Machine-learning estimates, not calculations

According to ML-HSE06, Si at a Mo site paired with an extra, interstitial Cr atom in bulk 2H-MoS2 has a complex binding energy for total charge 0 of 2.23 eV.

At the ML-estimated HSE06 level, substitutional Ga on the Al sublattice paired with a P atom occupying an O site in sapphire (Al2O3) shows a binding energy (positive if they attract) (Fermi level at mid-gap) of 0.56 eV.

At the ML-predicted HSE06 level, a complex of one Mn atom in place of a host Hf atom and the Fe interstitial at nearest-neighbour separation in monoclinic HfO2 shows a binding energy of the pair in charge state -1 of 1.4 eV.

At the estimated HSE06 level, a complex of a La_Al substitution and rhenium substituting for aluminum in zinc-blende AlAs shows a binding energy (positive if they attract) (La_Al(0) + Re_Al(-1) → La_Al–Re_Al(-1)) of 0.14 eV.

According to ML-predicted HSE06, the Mn_Ga-O_As pair in ZB GaAs (remark: shallow levels aren't counted) has a 0/-1 level, VBM-referenced of 1.25 eV.

According to ML-predicted HSE06, Nb on Ca's site next to O on F's site in CaF2 [Fm-3m] has a binding energy (positive if they attract) (Fermi level at mid-gap) of 1.62 eV.

At the ML-HSE06 level, the 1NN complex of substitutional Sb on the Zn site with Ti occupying one Zn site in wurtzite ZnO (remark: shallow levels aren't counted) shows a +2/+1 ionization level above the VBM of 2.28 eV.

According to estimated HSE06, the Al_Si-Li_Si pair in 4H-SiC (remark: shallow levels aren't counted) has a location of ε(-3/-4) above the valence band edge of 2.59 eV.

At the estimated HSE06 level, the Sb_Zn-V_Ga pair in crystalline InGaZnO4, with Ga and Zn ordered in rows (remark: shallow levels aren't counted) shows a location of ε(+3/+2) above the valence band edge of 0.38 eV.

According to ML-predicted HSE06, Ti on La's site next to interstitial Ni in A-La2O3 has a complex binding energy for total charge -2 of 0.61 eV.

At the surrogate HSE06 level, a nearest-neighbor pair of tantalum substituting for indium and calcium substituting for indium in bixbyite In2O3 [Ia-3] shows a fixed-charge binding energy (q = +2) of 0.42 eV.

At the ML-HSE06 level, W on B's site next to interstitial Be in cubic BN shows an energy lowering upon pairing, W_B(0) + Be_i(0) → W_B–Be_i(0) of 2.27 eV.

At the ML-estimated HSE06 level, substitutional O on the Si site immediately neighbouring Hf at a site normally held by Si in α-quartz SiO2 [P3221] shows a binding energy in the neutral charge state of 1.16 eV.

According to estimated HSE06, Hf in place of one Zr atom paired with a missing O atom in zircon (ZrSiO4) has a pair binding energy for a Fermi level at mid-gap of 0.17 eV.

According to ML-estimated HSE06, a Te_N substitution paired with a W_Ga substitution in wurtzite GaN has a complex binding energy, Te_N(+1) + W_Ga(+3) → Te_N–W_Ga(+4) of -1.43 eV.

At the ML-estimated HSE06 level, Be on Al's site next to In on Al's site in wurtzite AlN (remark: shallow levels aren't counted) shows a CBM-referenced depth of ε(0/-1) of 4.57 eV.

According to ML-HSE06, one Ca atom in place of a host Y atom paired with one Cl atom in an interstitial position at nearest-neighbour distance in cubic Y2O3 [Ia-3] has a neutral-state association energy of 2.13 eV.

According to surrogate HSE06, a single O interstitial in the first coordination shell of substitutional S on the C site in diamond (remark: shallow levels aren't counted) has a 0/-1 thermodynamic level below the CBM of 0.71 eV.

At the ML-estimated HSE06 level, an O_i interstitial beside lanthanum replacing a silicon atom in β-Si3N4 [P63/m] shows a binding energy for E_F pinned at mid-gap of 0.32 eV.

At the ML-HSE06 level, the Pt_Si-Fe_i complex in diamond cubic Si [Fd-3m] shows a binding energy (positive if they attract) (Pt_Si(-1) + Fe_i(0) → Pt_Si–Fe_i(-1)) of 0.91 eV.

At the ML-HSE06 level, a nearest-neighbor pair of Sc replacing a Hf atom and Ge at a Zr site in Hf0.5Zr0.5O2 in hafnia's polar orthorhombic form, with Hf and Zr in alternate (001) planes (remark: shallow levels aren't counted) shows a E(-1/-3) − E_VBM of 4.32 eV.

At the surrogate r2SCAN level, Y(B) diffusing via V(B) with charge +3 in zinc-blende BAs shows an activation energy for migration of 3.96 eV.

According to estimated HSE06, a nearest-neighbor pair of the Hf vacancy and substitutional Ga on the O sublattice in HfSiO4 [I41/amd] (remark: shallow levels aren't counted) has a ε(-3/-4) − E_V of 5.37 eV.

At the estimated HSE06 level, substitutional La on the Ga sublattice next to Ti in place of one Ga atom in beta-Ga2O3 [C2/m] shows a binding energy of the pair in charge state 0 of 0.05 eV.